Surrogate-model predictions

Formula, Functional, Remark, Work of separation per unit area [J/m2]
Fd-3m HfMo2(110) grown on P-31m BaSb2O6(10-11), surrogate r2SCAN+rVV10, this method failed a lab check: work of separation, 3.78